# Machine-learning estimates for known or invented materials

With ML-DFT-HSE06, we obtain for substitutional nickel on the gallium site (NiGa) in Lu₅GaS₉ (lutetium gallium sulfide) [P1̄] (remark: further charges may be stable) a (0/−1) CTL above the VBM of 0.46 eV.

With ML-r2SCAN+rVV10 with HSE06 band edges, we obtain for the Ag(111)/ML GeS junction (remark: this method failed a lab check) an n-type Schottky barrier of 0.90 eV.

With ML-DFT-r2SCAN, we obtain for CaReB4 [Pbam] a predicted Eg of 0.00 eV.

Calculations on Pa-3 ZnSe2(100) on Fd-3m C(110) with ML-r2SCAN+rVV10 (remark: this method failed a lab check) yield a W_sep of 1.57 J/m².

Calculations on the Hf₀.₈Si₀.₂O₁.₄₅N₀.₃₆/GaN heterojunction with ML-r2SCAN with hybrid band edges (remark: a learned potential made the glass; this method failed a lab check) yield a conduction band discontinuity ΔEc (positive if higher in Hf₀.₈Si₀.₂O₁.₄₅N₀.₃₆) of 1.74 eV.

With ML-DFT-r2SCAN, we obtain for a neutral N vacancy in GaSi3N5 [Pm] (N-rich) a formation enthalpy of 3.96 eV.

Calculations on Zr₄Cr₂N₃ (zirconium chromium nitride) [P3̄m1] with ML-r2SCAN, quasi-harmonic to first order yield a r²SCAN orientation-averaged coefficient of linear thermal expansion at 300 K of 7.4 ×10⁻⁶ K⁻¹.

With ML-DFT-r2SCAN, we obtain for Ce₅Ir₂Ge (cerium iridium germanide) [I4/mcm] a free-carrier plasma frequency of 1.63 eV.